C16H13NO7Zn (P-1) was studied in ML-r2SCAN+rVV10, where its hole mass equals 10.1 m_e.
Within ML-r2SCAN+rVV10, Ba4SnI4 (C2/m, #12) is found to have a hole mass of 1.15 m_e.
Ba2Ti3Ir4O18 (P21/c, #14) was studied in ML-DFT-r2SCAN, where its hole mass equals 6.3 m_e.
Within ML-r2SCAN+rVV10, Sr2PuBr6 (C2/m) is found to have a hole mass of 8.8 m_e.
Rb2PdO2 (Immm) was studied in ML-DFT-r2SCAN, where its hole mass equals 2.65 m_e.
Na2MnSe2S (C2/m, #12) was studied in ML-r2SCAN+rVV10, where its hole mass equals 1.02 m_e.
Within ML-DFT-r2SCAN, ScPuO3 (Pnma, #62) is found to have a hole mass of 21.5 m_e.
Within ML-r2SCAN+U, Cd2CuNpO6 (R-3, #148) is found to have a hole mass of 2.72 m_e.
Within ML-r2SCAN+U, Dy2CoPdO6 (P21/c, #14) is found to have a hole mass of 2.73 m_e.
SrPb3F8 (I4/mmm, #139) was studied in ML-DFT-r2SCAN, where its hole mass equals 3.9 m_e.
CaI2·6H2O (P321) was studied in ML-r2SCAN+rVV10, where its hole mass equals 1.76 m_e.
Within ML-r2SCAN+rVV10, Cs2SrZn2S4 (C2/m) is found to have a hole mass of 1.40 m_e.